Q: What does ML-r2SCAN+U give for a neutral Si-site vacancy (V_Si) in Ni15InAlSi7O32 (No. 8) (Si-rich limit)?
A: The formation energy is 12.17 eV.

Q: What does ML-r2SCAN give for the (10-10) surface plane of Fe3Ni2Ge (No. 164)?
A: The work function is 4.58 eV.

Q: What does ML-r2SCAN give for the (100) surface plane of LaPd2(SO4)4 (No. 12) (from the bulk band edges)?
A: The ionization potential is 7.58 eV.

Task: estimate the ML-r2SCAN+rVV10 result for Dy2Sn9Hg2Rh3Au7 (Pca21) (remark: 4f levels left out).
Answer: estimated band gap 0.00 eV